ML-r2SCAN+rVV10 gives Pt3Sn (111)/Ta-ended tungsten carbide-type TaN (0001) (remark: this method failed a lab check) a min(W_sep, 2γ_metal) of 3.35 J/m2.
ML-r2SCAN+rVV10 gives Bi2ZnB2O7 (space group Pc) a predicted direct gap E_g^dir of 3.28 eV.
ML-r2SCAN predicts that CrSbW2 (space group Fdd2, No. 43) has a density of states at the Fermi level of 0.413 per eV per atom.
ML-r2SCAN gives Cu5TiZr5Mg13Y5 (space group Cmcm, No. 63) a density of states at the Fermi level of 0.69 per eV per atom.